Estimates, from a fitted model

ML-estimated highest phonon frequency [cm⁻¹]
Br1 Cl5: 485
Ga1 Hf2 N1: 537
Cl2 Fe7 H12: 1810
Ba2CaAs6W: 305
C3 Gd2: 1131
Ba3O7Ti2: 731
Ag1 C6: 1947
Ge2 Mg1 N3: 816
As2 Sn2 Tm5 (Cmce, no. 64): 215
Yb0.01Ti0.99: 220
Co3 Se6 Si2: 503
Ca2ZnWO6: 833
Cs4 Hg1 P2: 336
Cd1 Cl8 Li6 (Fm-3m, no. 225): 290
Ca2 Mo1 O6 Zn1: 801
Al6 Ga2 Hg3 Se16 Tl2: 418